Approximate values from a learned model for known or invented materials (not first-principles results):

At the ML-r2SCAN with HSE06 band edges level, F on O's site in La2Ti2SiO9 in C2/m (in the growth that favours it most) (remark: further charges may be stable) shows a formation energy with Fermi level in mid gap of -1.66 eV. At the ML-r2SCAN+U+rVV10 level, Br₂CeCl₄K₂ in I4/m shows a formation energy of -2.12 eV per atom. At the ML-r²SCAN level, Ag2AuRhS4 in Pbam shows a predicted band gap of 0.55 eV. At the ML-r2SCAN with HSE06 band edges level, Ta vacancy in Ag2VO2(TaO4) in P-1 (remark: further charges may be stable) shows a transition level above valence band (+1/0) of 0.31 eV. According to ML-HSE, a missing potassium atom (v(K)) in ordered Cs₀.₅KRb₀.₅TiSeS₂ in P2₁/c (remark: further charges may be stable) has a transition level above valence band (0/-1) of 0.43 eV. According to ML-r2SCAN+rVV10, an InBr(010) (Cmcm)/SiO₂(01-11) (P3₂21) junction, coincidence cell 3 (remark: this method failed a lab check) has a work of separation of 0.82 J/m². According to ML-r2SCAN+rVV10 with HSE06 band edges, a Mo(100) (Im-3m)/AgGaSe₂(103) (I-42d) Schottky contact (remark: this method failed a lab check) has an electron barrier of 0.45 eV. According to ML-r²SCAN, BaAcLaVInO8 in C2/c has a mean electron effective mass of 5.7 electron masses.